These calculated values have been blurred a little, so none is exact.

When the N-N pair (N_i–N_i) in wurtzite aluminum nitride (P63mc) is treated with approximate HSE, the E_b (energy released on pairing) for neutral defects is 1.38 eV.
In approximate r2SCAN with HSE06 band edges, the p-type SBH associated with NbMnGe on GaN(0001) (remark: this method failed its lab check) is about 1.62 eV.
Applied to the F-N pair (F_O–N_O) in rutile stannic oxide, approximate r²SCAN gives the minimum energy found with respect to the nearest pair for charge 0 and defect–defect distance 4.12 Å as 0.3 eV.
The approximate r²SCAN value of the Q_d for diffusion of Ru-site Pd via Ru vacancies in hcp ruthenium metal is about 4.69 eV.
The approximate r²SCAN energy for Ga-site substitution in the second In0.5Ga0.5As atomic layer with respect to the main interfacial site for Ge in place of Ga or In at the interface of In0.5Ga0.5As on InP(001) (1.43×10¹⁴ per cm²) is about -0.02 eV.
Going by approximate r²SCAN, the minimum energy found with respect to the nearest pair for charge 0 and defect–defect distance 4.01 Å for the vacancy-vacancy pair (V_Ge–V_Ge) in diamond-cubic germanium (remark: v_Ge–v_Ge(0) may not be converged) should be 1.13 eV.
Approximate r²SCAN segregation energy at the most favourable site for Au in Al at 750 K: -0.52 eV.
Property: valence band lineup (film measured from the substrate); system: a cubic ZnSe(110)/M'-GdTaO4(001) junction (remark: 4f levels left out); approximate r2SCAN+rVV10 with HSE06 band edges value: 3.17 eV.
System: C on Si's site next to a vacancy of Si in α-quartz SiO2 (P3221) (remark: C_Si–v_Si(0) may not be converged; the host may rearrange around C_Si–v_Si(-1); C_Si–v_Si can rearrange into a lower defect); functional: approximate r²SCAN; (−1/0) thermodynamic transition level above the valence band edge: 3.25 eV.
The valence band lineup (first layer measured from the second layer) for the junction between HgxMg1−xTe (x = 0.5) and HgxMg1−xTe (x = 0.125), (001) orientation, at the in-plane lattice constant of CdTe, according to approximate HSE06 + spin-orbit coupling, is 0.39 eV.
Going by approximate HSE, the interfacial segregation energy relative to bulk GaAs for the Zn-for-Al or Zn-for-Ga substitution at the heterointerface of Al0.5Ga0.5As on (001)-oriented GaAs (2D concentration of 1.56×10¹⁴ atoms per cm²) should be about 0.04 eV.
Property: ΔΦ_Bn; system: Se_Si in the film at the a-Ti0.50Si0.50/Si interface (sample 21, site 10, neighbors: 7 Ti, 2 Si); approximate r2SCAN (VASP, relaxed) value: 0.0 eV.
Note that the approximate r2SCAN with HSE06 band edges p-type SBH for the Rh2Si/β-Ga2O3(100) interface (remark: this method failed its lab check) is about 3.40 eV.
Modelling cubic Ir(111)/cubic CdS(111)A (remark: this method failed a lab check: work of separation) with approximate r2SCAN+rVV10, one finds that the work of separation is about 1.64 J/m^2.
Based on approximate HSE, the barrier to migration along the (0 0 1) plane for Ti migration by the vacancy mechanism in La2O3 (P-3m1, hexagonal, on La's site, paired with a vacancy of La, charge -2) is estimated at 2.0 eV.
The approximate r²SCAN interfacial segregation energy relative to bulk In0.5Al0.5As for F_i at the In0.5Al0.5As/InP(001) heterointerface (2D concentration of 1.43×10¹⁴ atoms per cm²) is 0.05 eV.
Using approximate HSE, we find that the 3D migration energy barrier E_m for Na interstitial migration in diamond-cubic silicon (q = +1) is about 0.99 eV.
